Predictions of a model fitted to DFT for real and hypothetical materials (not simulated directly).

With ML-DFT (r2SCAN), we obtain for Pt6Au5Zr (Immm) an ε″ (interband, 1 eV) of 35.1.

With ML-DFT (r2SCAN), we obtain for Mg2InP (R-3m) an ε″ (interband, 1 eV) of 7.4.

With ML-DFT (r2SCAN), we obtain for Y4CdTa3N8 (R3m) an ε″ (interband, 1 eV) of 18.6.

Calculations on Tb2Co2Al (Immm) with ML-DFT (r2SCAN) yield an ε″ (interband, 1 eV) of 36.9.

Calculations on InY4Te5 (Immm) with ML-r²SCAN+rVV10 yield an ε″ (interband, 1 eV) of 8.3.

With ML-DFT (r2SCAN), we obtain for TmPdPb (P-62m) an ε″ (interband, 1 eV) of 29.7.

Calculations on Nd2GaGe2 (P4/mbm) with ML-DFT (r2SCAN) yield an ε″ (interband, 1 eV) of 27.7.

With ML-DFT (r2SCAN), we obtain for Sc3Zn2Ga3 (P4/mmm) an ε″ (interband, 1 eV) of 31.4.

With ML-DFT (r2SCAN), we obtain for Y4PdGa3 (Pmm2) an ε″ (interband, 1 eV) of 35.3.

Calculations on Ca3Zn2Sb3 (Cmcm) with ML-DFT (r2SCAN) yield an ε″ (interband, 1 eV) of 6.0.

Calculations on YTi3Zn4Co2 (Fm-3m) with ML-DFT (r2SCAN) yield an ε″ (interband, 1 eV) of 34.1.

With ML-DFT (r2SCAN), we obtain for TaIr4B4 (I41/acd) an ε″ (interband, 1 eV) of 28.2.

Calculations on Y4NiC2Bi (R3m) with ML-DFT (r2SCAN) yield an ε″ (interband, 1 eV) of 19.6.

With ML-DFT (r2SCAN), we obtain for ThMn3B4 (Pmmm) an ε″ (interband, 1 eV) of 35.5.

With ML-DFT (r2SCAN), we obtain for Nb2Pt3Ge (P63/mmc) an ε″ (interband, 1 eV) of 42.5.

With ML-DFT (r2SCAN), we obtain for CaNi4Co3 (P4/mmm) an ε″ (interband, 1 eV) of 41.4.